Estimated by a model fitted to DFT

The cadmium-iron pair (Cd<sub>Zr</sub>–Fe<sub>i</sub>) in monoclinic HfZrO<sub>4</sub> (hafnium zirconate) (Pc) (an ordered alloy) was studied in estimated hybrid DFT (HSE06) (remark: shallow levels aren't counted), where its transition level above valence band (0/-1) equals 3.01 eV.

A defect pair of nitrogen incorporated on the oxygen sublattice and a vanadium interstitial defect in monoclinic hafnium dioxide (P2<sub>1</sub>/c) was studied in surrogate hybrid DFT (HSE06) (remark: shallow levels aren't counted), where its transition level above valence band (-1/-2) equals 5.15 eV.

Within ML-estimated hybrid DFT (HSE06), the aluminum-tantalum pair (Al<sub>W</sub>–Ta<sub>W</sub>) in 2H-tungsten disulphide (remark: shallow levels aren't counted) is found to have a transition level above valence band (-3/-4) of 1.5 eV.

A defect pair of platinum incorporated on the carbon sublattice and vanadium incorporated on the silicon sublattice in 4H-carborundum (P6<sub>3</sub>mc) was studied in estimated hybrid DFT (HSE06) (remark: shallow levels aren't counted), where its transition level above valence band (+3/+2) equals 0.33 eV.

Within ML-estimated hybrid DFT (HSE06), the nickel-chromium pair (Ni<sub>La</sub>–Cr<sub>i</sub>) in hexagonal lanthanum(III) oxide (P-3m1) (remark: shallow levels aren't counted) is found to have a transition level above valence band (+2/+1) of 2.07 eV.

The lanthanum-hydrogen pair (La<sub>Al</sub>–H<sub>i</sub>) in AlN (aluminium nitride) was studied in ML-predicted hybrid DFT (HSE06) (remark: shallow levels aren't counted), where its transition level above valence band (+1/-1) equals 3.5 eV.

Within ML-estimated hybrid DFT (HSE06), the gallium-sodium pair (Ga<sub>Ge</sub>–Na<sub>Ge</sub>) in rutile germanium oxide (P4<sub>2</sub>/mnm) (remark: shallow levels aren't counted) is found to have a transition level above valence band (-3/-4) of 2.35 eV.

Within ML-hybrid DFT (HSE06), a vacancy of Ga next to interstitial O in β-Ga2O3 (C2/m) (remark: shallow levels aren't counted) is found to have a transition level above valence band (-1/-2) of 2.46 eV.

The silver-cadmium pair (Ag<sub>Si</sub>–Cd<sub>Si</sub>) in low quartz (silicon dioxide) was studied in ML-predicted hybrid DFT (HSE06) (remark: shallow levels aren't counted), where its transition level above valence band (-2/-3) equals 4.02 eV.

Within surrogate hybrid DFT (HSE06), the aluminum-tantalum pair (Al<sub>Si</sub>–Ta<sub>Si</sub>) in β-trisilicon tetranitride (P6<sub>3</sub>/m) (remark: shallow levels aren't counted) is found to have a transition level above valence band (+1/0) of 0.06 eV.

Within ML-predicted hybrid DFT (HSE06), the germanium-potassium pair (Ge<sub>Si</sub>–K<sub>Si</sub>) in orthorhombic Si<sub>2</sub>N<sub>2</sub>O (disilicon dinitride oxide) (Cmc2<sub>1</sub>) (remark: shallow levels aren't counted) is found to have a transition level above valence band (+1/0) of 1.23 eV.

Within estimated hybrid DFT (HSE06), Ba on In's site next to O on P's site in zinc-blende InP (F-43m) (remark: shallow levels aren't counted) is found to have a transition level above valence band (+1/0) of 0 eV.